A fitted model's guesses:

With ML-r2SCAN meta-GGA, we obtain for La15Ta4Zn17S6 (C2/m) an ε2 at 3 eV excluding the intraband (Drude) term of 9.

With ML-r2SCAN meta-GGA, we obtain for Ni12SrB6 (C2/m, #12) a stiffness matrix element C13 of 127 GPa.

Calculations on Ti3Zn2O8 (I4/m, #87) with ML-r²SCAN+U yield a phonon free energy Fph(600 K) of -37 meV/atom.

Calculations on AlZn2BaGe (I4mm, #107) with ML-r2SCAN meta-GGA yield a Fermi velocity vF (rms) of 7.2 ×10⁵ m/s.

With ML-r²SCAN shifted to the HSE06 gap, we obtain for TiSrTeO5 (P-1, #2) a predicted onset–gap separation (E_onset − E_gap) of 0.17 eV.

Calculations on InSiTe4 (C2/m, #12) with ML-r²SCAN+rVV10 yield an optical absorption per unit volume of a small spherical particle in water between 700 and 1350 nm of 5.5 μm²/μm³.

Calculations on K2SiTeS4 (R-3m, #166) with ML-r²SCAN+rVV10 yield a phonon free energy Fph(50 K) of 35 meV/atom.

Calculations on YCe2Na3Se6 (C2/m, #12) with ML-r²SCAN+rVV10 shifted to the HSE06 gap yield a 589 nm refractive index of 2.2.